To the reader: each result here is what a machine-learned model estimates the named functional would give, not a calculation or measurement. Some random noise has been added.

If surrogate HSE06 is used for a pair of adjacent defects in HfZrO4 (Pc) comprising Be at a site normally held by Zr and one Co atom in place of a host Hf atom, the resulting binding energy (neutral pair relative to its separate neutral parts, positive if bound) is 0.2 eV.
Our surrogate HSE06 estimate of the neutral binding energy (referenced to the two isolated neutral defects, positive if pairing is favoured) for Re occupying one Hf site and a single Pd interstitial on neighbouring sites in Hf0.5Zr0.5O2 in hafnia's polar orthorhombic form, with Hf and Zr in alternate (001) planes is 4.4 eV.
The surrogate HSE06 neutral complex binding energy for Ti substituting for Hf in the first coordination shell of C at an interstitial site in HfSiO4 is about 1.5 eV.
The pair binding energy for BeO (P63mc) containing one Ge atom in place of a host Be atom and an interstitial O atom as nearest neighbours (remark: all defects neutral), according to surrogate HSE06, is 4.32 eV.
The short answer is that the surrogate HSE06 defect-pair binding energy (all species neutral, positive for attraction) for zinc-blende GaP with the Si_Ga substitutional defect sitting right next to one W atom in an interstitial position is 0.5 eV.
